Properties predicted by machine learning for materials that may not exist:

ML-r2SCAN+U run on Li4Mn2TiSnO8 in P4_122 finished: formation energy per atom = -2.35 eV per atom
ML-HSE06 + SOC run on Ga0.6875Al0.3125Sb/GaSb0.625P0.375, strained to GaAs (001) (remark: this method failed a lab check) finished: valence-band edge of Al0.3125Ga0.6875Sb above that of GaP0.375Sb0.625 = 0.36 eV
ML-r²SCAN run on Y4Hf2ZnCuO12 in Pmc21 finished: formation energy per atom = -3.29 eV per atom
ML-r2SCAN+U run on Zn2MnGeO6 in P2_1 finished: effective mass of a hole (m*h) = 4.3 m₀
ML-r²SCAN run on La-Rh-Zn compound La2RhZn in R-3m finished: bare plasma frequency ωpl = 3.98 eV
ML-r²SCAN run on molybdenum manganese oxide (Mo4Mn7O16) in P-1 finished: effective mass of a hole (m*h) = 8.6 m₀
ML-HSE06 run on zirconium nickel platinum silicide (Zr2Ni3PtSi4) in P-4m2 finished: estimated band gap = 0.00 eV
an ML model of a dielectric-dependent hybrid + SOC run on β-AlGaO3/β-Al0.75In0.25GaO3 on β-Al0.25In0.5Ga1.25O3(001) (remark: this method failed a lab check) finished: valence-band edge of β-AlGaO3 above that of β-Al0.75In0.25GaO3 = -0.04 eV
ML-r²SCAN run on copper tin oxide (Cu4SnO) in C2/c finished: estimated band gap = 0.00 eV
ML-r2SCAN with hybrid band edges run on amorphous CaO on ML WSe2 (remark: a learned potential made the glass; this method failed a lab check) finished: conduction-band edge of CaO above that of WSe2 = 2.37 eV
ML-r²SCAN run on zirconium titanium telluride (Zr3Ti2Te3) in P6_3/mcm finished: estimated band gap = 0.00 eV
ML-r²SCAN run on NaPb2YSnSe5 (11-2) surface in Cm finished: surface energy per unit area = 0.31 J/m²
ML-r²SCAN run on lithium protactinium oxide (LiPa9O20) in P-1 finished: bare plasma frequency ωpl = 0.62 eV
ML-HSE06 on a learned potential's paths run on Ba3HfO5 in I4/mcm, O migration by the interstitial mechanism, charge: 2, path: the easiest finished: migration barrier = 0.71 eV
ML-r2SCAN with HSE06 band edges run on ErAu/β-Ga2O3(-201) metal-semiconductor junction (remark: this method failed a lab check; 4f levels left out) finished: n-SBH = -0.29 eV
ML-HSE06 run on zinc silicate (Zn2SiO4) in Imma, (110) facet, from the bulk band edges finished: ionization energy = 7.41 eV